Values estimated by a neural network:

defect chalcopyrite HgAl2Te4, Al_i center | ML-r2SCAN+rVV10 with HSE06 band edges (remark: further charges may be stable) | transition level below conduction band (+1/0): 0.05 eV
cryolite-type Na3InF6, S_F center | ML-DD-RSH-CAM (remark: further charges may be stable) | transition level below conduction band (+1/0): 4.91 eV
Sr2Si (Pnma, no. 62), Li_i center | ML-r2SCAN with HSE06 band edges (remark: further charges may be stable) | transition level below conduction band (+1/0): 0.02 eV
Ba2MgAl2P4 (C2/m), Sr on Ba's site | ML-DD-RSH-CAM (remark: further charges may be stable) | transition level below conduction band (+1/0): 1.09 eV